Approximate values from a learned model for known or invented materials:

amorphous strontium tungsten oxynitride (Sr0.93W0.07O0.207N0.622) / ML-r²SCAN+rVV10 (remark: a learned potential made the glass) / dens.: 4.27 g/cm³
amorphous W45Hf55 / ML-r²SCAN (remark: a learned potential made the glass) / dens.: 15.46 g/cm³
amorphous B67K19P14 oxide / ML-r²SCAN+rVV10 (remark: a learned potential made the glass) / dens.: 2.17 g/cm³
amorphous Cu30B25Fe24Sc21 / ML-r²SCAN (remark: a learned potential made the glass) / dens.: 5.95 g/cm³
a-Si0.62B0.28Al0.1O0.45N0.91 / ML-r²SCAN+rVV10 (remark: a learned potential made the glass) / dens.: 2.68 g/cm³
amorphous Y51Hf36La9Mg4 oxide / ML-r²SCAN+rVV10 (remark: a learned potential made the glass) / dens.: 6.80 g/cm³
amorphous Si17S58Te25 / ML-r²SCAN+rVV10 (remark: a learned potential made the glass) / dens.: 3.10 g/cm³
a-SiO2–Na2O–La2O3–CaO (73.6 mol% SiO2, 8.6 mol% Na2O, 6.3 mol% La2O3, 11.5 mol% CaO) / ML-r²SCAN+rVV10 (remark: a learned potential made the glass) / dens.: 2.99 g/cm³
a-Al0.55Si0.45O1.03N0.46 / ML-r²SCAN+rVV10 (remark: a learned potential made the glass) / dens.: 2.92 g/cm³
amorphous In65Al20W15 oxide / ML-r²SCAN+rVV10 (remark: a learned potential made the glass) / dens.: 6.37 g/cm³
amorphous Hf82Sb18 oxide / ML-r²SCAN+rVV10 (remark: a learned potential made the glass) / dens.: 8.74 g/cm³
a-SrO–Al2O3 (85.1 mol% SrO, 14.9 mol% Al2O3) / ML-r²SCAN+rVV10 (remark: a learned potential made the glass) / dens.: 4.19 g/cm³
Ca58Zr22Mg20 amorphous alloy / ML-r²SCAN (remark: a learned potential made the glass) / dens.: 2.34 g/cm³
amorphous In45Sn31Hf24 oxide / ML-r²SCAN+rVV10 (remark: a learned potential made the glass) / dens.: 7.41 g/cm³
amorphous Zn68Co26Zr6 oxide / ML-r²SCAN+rVV10 (remark: a learned potential made the glass) / dens.: 5.56 g/cm³
a-Hf0.53In0.47O1.4N0.25 / ML-r²SCAN+rVV10 (remark: a learned potential made the glass) / dens.: 8.38 g/cm³